## Pr$_2$InTe(021) surface [#63]
an ML model of the study of adsorption in HSE06 (starting from r2SCAN+rVV10's structures) results
energy of adsorption of CO from the Heyd–Scuseria–Ernzerhof (HSE06) functional: -1.27 eV

## Y4AlS3 [Pm-3m], (221) surface
ML-r2SCAN results
WF: 2.92 eV

## Zn$_x$Mg$_{1-x}$S (x = 0.25)/Si$_{1-x}$Sn$_x$ (x = 0.09375) heterostructure on a (001) GaAs substrate
ML-HSE06 with spin–orbit coupling results
remark: this method failed a lab check
conduction band offset E$_c$(second layer) − E$_c$(first layer): -0.59 eV

## Tl2TeBr4 [I4/mmm]
ML-HSE06 results
predicted band gap E$_g$: 2.06 eV

## sodium(110) bonded to zinc fluoride (100)
ML-r2SCAN+rVV10 with HSE06 band edges results
barrier height Φ$_{Bn}$: 0.28 eV

## TlGa$_2$F$_9$(10$\bar{1}$2) surface [#150], from the bulk band edges
ML-HSE06 results
valence band maximum below the vacuum level: 12.06 eV

## amorphous SiO$_2$/HfO$_2$ with a mixed-oxide dipole layer (75% Sn, 25% Na)
ML-r2SCAN results
remark: a learned potential made the glass; this method failed a lab check; the HfO2 is largely crystalline
gate threshold voltage shift: -0.449 V

## rhombohedral MnGa₄RuCl₁₂ [R3m, rhombohedral]
ML-r2SCAN+rVV10 results
heat of formation: -1.24 eV/atom

## a-Ga$_{45}$As$_9$Te$_{26}$S$_{20}$ (at.%)
ML-r2SCAN+D3 results
remark: a learned potential made the glass
form. energy: -0.43 eV/atom

## fcc copper, dilute solid solution of tellurium
ML-r2SCAN results
enthalpy of dissolution of the solute from its elemental form: 1.29 eV

## a-Si$_{65}$H$_{27}$C$_8$ (mass density 1.908 g cm⁻³)
ML-r2SCAN+rVV10 results
remark: a learned potential made the glass
energy of formation from the elements: 0.20 eV/atom

## Sr3LaPd10Au4 [P-3m1]
ML-r2SCAN results
modulus of rigidity: 37.9 GPa

## zinc(0001) bonded to zinc blende-structured silicon carbide (110)
ML-r2SCAN+rVV10 with HSE06 band edges results
barrier height Φ$_{Bn}$: 0.56 eV

## Cd5GaAgTeSe6 [P21/m], (001) surface, from the bulk band edges
ML-r2SCAN+rVV10 results
valence band maximum below the vacuum level: 5.61 eV

## NaAg5In7 [Imm2]
ML-r2SCAN results
heat of formation: -0.05 eV/atom

## bcc tungsten(100)/potassium antimonide (0001) stack
ML-r2SCAN+rVV10 results
remark: this method failed a lab check
work of separation: 1.03 J/m²

## gallium nitride (0001) contacted by Ti$_3$Pt$_5$
ML-r2SCAN results
energy per unit interface area: 1.45 J/m²

## CsPd$_{15}$S$_2$(0001) surface [#147]
an ML model of the study of adsorption in HSE06+D4 (starting from r2SCAN+rVV10's structures) results
HSE06+D4 adsorption energy of sulfur: -0.38 eV

## Y(HRaO$_4$)$_3$·H$_2$O [#2]
ML-r2SCAN results
effective mass of electrons: 6.1 m0

## C$_{13}$H$_{18}$O$_6$ [#5], N$_{O}$ center, Δμ at the growth limit of lowest defect ΔH$_f$
ML-r2SCAN with HSE06 band edges results
remark: further charges may be stable
defect formation energy E^f for a mid-gap Fermi level: 2.11 eV

## rhodium(111) bonded to 4H-structured silicon carbide (11$\bar{2}$0)
ML-r2SCAN+rVV10 with HSE06 band edges results
barrier height Φ$_{Bn}$: 1.76 eV

## Si$_{1-x}$Ge$_x$ (x = 0.21875)/AlAs$_{1-x}$P$_x$ (x = 0.0625) heterostructure on a (110) Si$_{0.5}$Ge$_{0.5}$ substrate
ML-HSE06 with spin–orbit coupling results
remark: this method failed a lab check
conduction band offset E$_c$(second layer) − E$_c$(first layer): 0.12 eV

## AuCu3-type YbTl$_3$(211) surface
ML-r2SCAN results
specific surface energy: 0.62 J/m²

## rubidium telluride (111)/tin niobate (100) stack
ML-r2SCAN+rVV10 results
remark: this method failed a lab check
work of separation: 0.54 J/m²

## Al$_2$B [#187]
ML-PBEsol results
room-temperature resistivity: 5.2 micro-ohm cm

## Rh5Ir [C2/m]
ML-r2SCAN results
bare plasma frequency ω$_{pl}$: 8.64 eV

## NbCd/hafnium oxide
ML-r2SCAN results
remark: a learned potential made the glass
rigid work of separation: 0.87 J/m²

## HfAgAu2 [R3m]
ML-r2SCAN results
predicted band gap E$_g$: 0.00 eV

## P4/mmm FeNi(100) on F-43m HoNiSb(110)
ML-r2SCAN+rVV10 with HSE06 band edges results
remark: this method failed a lab check; 4f levels left out
barrier height Φ$_{Bn}$: 0.20 eV

## BeHfN$_2$ [#33], H$_{i}$ center, Δμ at the growth limit of lowest defect ΔH$_f$
ML-r2SCAN with HSE06 band edges results
remark: further charges may be stable
defect formation energy E^f for a mid-gap Fermi level: 0.95 eV

## SrAgP$_3$O$_9$ [#2]
ML-r2SCAN results
heat of formation: -2.39 eV/atom

## V$_2$Fe$_2$Cu$_2$IrRh [#225]
ML-r2SCAN results
heat of formation: -0.14 eV/atom